Rough figures, taken from calculations and perturbed at random

We ran approximate HSE06 hybrid DFT on the N–Ta complex (NO–TaHf) in HfO2 in Pca21, no. 29 (remark: some electrons of N_O–Ta_Hf(-6) may be the host's own; N_O–Ta_Hf(-6) may not be converged; some electrons of N_O–Ta_Hf(-8) may be the host's own; N_O–Ta_Hf(-8) may not be converged) and found that its (6-/8-) level relative to the valence band maximum is 6.09 eV.